Estimated by a model fitted to DFT

surrogate r2SCAN+rVV10 predicts that I-42d MgGeAs2(001) on I-42d CdSnAs2(100) has a separation work of 1.09 J/m².

surrogate r2SCAN+rVV10 gives C2/m Ni3Sn4(100) on Immm K2PtS2(001) (remark: this method failed a lab check: work of separation) a separation work of 0.43 J/m².

surrogate r2SCAN+rVV10 gives NiAl(110) on OsO2(101) (rutile structure) (remark: this method has passed no lab check, and failed one on pairs that react) an ideal work of separation (W_sep) of 2.79 J/m².

surrogate r2SCAN+rVV10 predicts that a TiSi₂(111) [Fddd]/hexagonal Ti₃Se₄(101̄0) junction has a separation work of 1.47 J/m².

surrogate r2SCAN+rVV10 gives Co(0001) on TiSi(210) (FeB structure) (remark: this method has passed no lab check, and failed one on pairs that react) an ideal work of separation (W_sep) of 3.77 J/m².

surrogate r2SCAN+rVV10 predicts that a cubic Ca(111)/cubic NdB₆(111) junction has a separation work of 1.5 J/m².

surrogate r2SCAN+rVV10 gives a cubic Rb₂Se(110)/cubic InSb(110) junction a separation work of 0.46 J/m².

surrogate r2SCAN+rVV10 predicts that a hexagonal TiSe(101̄0)/tetragonal Ta₄N₅(001) junction has a separation work of 1.1 J/m².

surrogate r2SCAN+rVV10 gives a Ru(0001)/Co2Si-type Ni₂Si(100) stack (remark: this method has passed no lab check, and failed one on pairs that react) an ideal work of separation (W_sep) of 4.38 J/m².

surrogate r2SCAN+rVV10 gives a cubic V₃Sn(100)/α-MoB(001) junction a separation work of 4.08 J/m².

surrogate r2SCAN+rVV10 gives a bcc Mo(100)/cubic ZrC(100) junction a separation work of 3.3 J/m².

surrogate r2SCAN+rVV10 gives a hexagonal Mo₂GaC(0001)/hexagonal Hf(101̄0) junction a separation work of 4.91 J/m².

surrogate r2SCAN+rVV10 predicts that a monoclinic TiS₃(001)/cubic Ag₂O(100) junction has a separation work of 0.75 J/m².

surrogate r2SCAN+rVV10 gives an A15 Cr₃Si(100)/zinc-blende ZnTe(100) junction (remark: this method failed a lab check: work of separation) a separation work of 1.98 J/m².

surrogate r2SCAN+rVV10 gives a fcc Cu(100)/trigonal SrGeTeO₆(0001) junction (remark: this method failed a lab check: work of separation) a separation work of 0.44 J/m².

surrogate r2SCAN+rVV10 gives a hexagonal Zr₅Ge₃(101̄0)/cubic Ag₂O(110) junction (remark: this method failed a lab check: work of separation) a separation work of 5.91 J/m².

surrogate r2SCAN+rVV10 gives a cubic ZrN(100)/orthorhombic BiTi₈O₇(010) junction a separation work of 1.53 J/m².

surrogate r2SCAN+rVV10 predicts that I4/mmm TiGa3(112) on Cmcm YSi(001) has a separation work of 2.08 J/m².

surrogate r2SCAN+rVV10 gives a tetragonal Y₂BiO₂(001)/B2 TbMg(110) junction a separation work of 1.99 J/m².

surrogate r2SCAN+rVV10 predicts that a hexagonal Sr(101̄1)/bcc Nb(110) junction has a separation work of 1.67 J/m².

surrogate r2SCAN+rVV10 predicts that a hexagonal ZrB₂(101̄1)/orthorhombic Ir₂Si(010) junction has a separation work of 4.23 J/m².

surrogate r2SCAN+rVV10 gives a rhombohedral Zr₃O(0001)/cubic NaBr(100) junction (remark: this method failed a lab check: work of separation) a separation work of 0.52 J/m².

surrogate r2SCAN+rVV10 predicts that a cubic Li₂S(111)/rhombohedral B₆As(0001) junction has a separation work of 0.73 J/m².

surrogate r2SCAN+rVV10 predicts that an Ir(111)/B-terminated aluminium diboride-type MgB₂(0001) stack (remark: this method has passed no lab check, and failed one on pairs that react) has an ideal work of separation (W_sep) of 4.92 J/m².